{"formula": "Ag9Zr2Y2Te7Se6", "sg": "P-43m", "xc": "ML-HSE06", "estimated band-gap energy [eV]": 0.00}
{"formula": "Hf4Ti4MnN10", "sg": "Cmcm", "xc": "ML-HSE06", "estimated band-gap energy [eV]": 0.00}
{"formula": "Zn3CdSi4As8", "sg": "P-1", "xc": "ML-HSE06", "estimated band-gap energy [eV]": 1.64}
{"formula": "Th5Y2NaCsSb8", "sg": "P3m1", "xc": "ML-HSE06", "estimated band-gap energy [eV]": 0.00}
{"formula": "In2TeS2", "sg": "Fddd", "xc": "ML-HSE06", "estimated band-gap energy [eV]": 1.58}
{"formula": "Ag2Ca2ON", "sg": "Pc", "xc": "ML-HSE06", "estimated band-gap energy [eV]": 0.00}
{"formula": "KNaGeO3", "sg": "Cmcm", "xc": "ML-HSE06", "estimated band-gap energy [eV]": 4.78}
{"formula": "V7Ga2As3", "sg": "R-3m", "xc": "ML-HSE06", "estimated band-gap energy [eV]": 0.00}
{"formula": "AgMnVO4", "sg": "Pnma", "xc": "ML-HSE06", "estimated band-gap energy [eV]": 3.12}
{"formula": "ZnCu2SiTe2S2", "sg": "P1", "xc": "ML-HSE06", "estimated band-gap energy [eV]": 1.91}
{"formula": "C13H17NOS", "sg": "P-1", "xc": "ML-HSE06", "estimated band-gap energy [eV]": 4.15}
{"formula": "La3N2Cl3", "sg": "Cmcm", "xc": "ML-HSE06", "estimated band-gap energy [eV]": 2.65}